A fitted model's guesses

BiTeCl (P63mc); ML-r2SCAN+rVV10 and r2SCAN; largest longitudinal piezoelectric voltage constant: 121 mV m/N
orthorhombic Rb2SnO2 (P212121, #19); ML-r2SCAN; largest longitudinal piezoelectric voltage constant: 37 mV m/N
SrZn(BO3)Cl (Aea2); ML-r2SCAN; largest longitudinal piezoelectric voltage constant: 62 mV m/N
monoclinic Cd2Ge2As3P (C2, #5); ML-r2SCAN; largest longitudinal piezoelectric voltage constant: 6 mV m/N
monoclinic Cd4MnSe5 (Cm, #8); ML-r2SCAN and PBEsol+U; largest longitudinal piezoelectric voltage constant: 61 mV m/N
hexagonal Be4AlC2HS (P63mc, #186); ML-r2SCAN; largest longitudinal piezoelectric voltage constant: 16 mV m/N
cubic RhSbS (P213, #198); ML-r2SCAN; largest longitudinal piezoelectric voltage constant: 4 mV m/N
monoclinic Pb3MoO5 (P21, #4); ML-r2SCAN; largest longitudinal piezoelectric voltage constant: 47 mV m/N
TcSeS (P63mc); ML-r2SCAN+rVV10 and r2SCAN; largest longitudinal piezoelectric voltage constant: 17 mV m/N
monoclinic Mg4MnSe5 (Cm, #8); ML-r2SCAN and PBEsol+U; largest longitudinal piezoelectric voltage constant: 102 mV m/N
orthorhombic BaRa4Sr3C8O24 (Pca21, #29); ML-r2SCAN; largest longitudinal piezoelectric voltage constant: 20 mV m/N
orthorhombic SrAg2TiO4 (I222, #23); ML-r2SCAN; largest longitudinal piezoelectric voltage constant: 43 mV m/N
triclinic Li2AlBSe4 (P1, #1); ML-r2SCAN; largest longitudinal piezoelectric voltage constant: 60 mV m/N
SrAg2GeOS3 (P4mm); ML-r2SCAN; largest longitudinal piezoelectric voltage constant: 65 mV m/N
monoclinic BaGaGeBSe6 (C2, #5); ML-r2SCAN; largest longitudinal piezoelectric voltage constant: 123 mV m/N
orthorhombic ZrSi2Hg2Ge2N8 (Cmc21, #36); ML-r2SCAN; largest longitudinal piezoelectric voltage constant: 21 mV m/N
monoclinic LaNiCrO6 (C2, #5); ML-r2SCAN+U and HSE06; largest longitudinal piezoelectric voltage constant: 46 mV m/N
Li2CdSiFS3 (R32); ML-r2SCAN; largest longitudinal piezoelectric voltage constant: 73 mV m/N
triclinic PtZr7O16 (P1, #1); ML-r2SCAN; largest longitudinal piezoelectric voltage constant: 32 mV m/N
orthorhombic PtSiO (Pca21, #29); ML-r2SCAN; largest longitudinal piezoelectric voltage constant: 19 mV m/N
triclinic BeFeW2O8 (P1, #1); ML-r2SCAN+U and HSE06; largest longitudinal piezoelectric voltage constant: 32 mV m/N
monoclinic CsFeSiO4 (Pc, #7); ML-r2SCAN+U and HSE06; largest longitudinal piezoelectric voltage constant: 137 mV m/N
tetragonal Ta9NbS25 (I-4, #82); ML-r2SCAN; largest longitudinal piezoelectric voltage constant: 15 mV m/N
monoclinic SrMg3GeN4 (Cm, #8); ML-r2SCAN; largest longitudinal piezoelectric voltage constant: 57 mV m/N